Estimated by a model fitted to DFT

formula & method & remark & work of separation [J/m2] \\
\hline
Cmc21 K2Se3(110) on P-3m1 SnS2(0001) & surrogate r²SCAN+rVV10 & - & 0.29 \\
orthorhombic RuGa2(111) with a cubic lanthanum dihydride (111) overlayer & surrogate r²SCAN+rVV10 & this method failed a lab check: work of separation & 1.72 \\
P-62m Pt2Ge(10-10) on Pm-3m PbTiO3(110) & surrogate r²SCAN+rVV10 & this method failed a lab check: work of separation & 1.2 \\
fcc platinum(100) with a trigonal Zr5Te6(10-10) overlayer & surrogate r²SCAN+rVV10 & - & 3.52 \\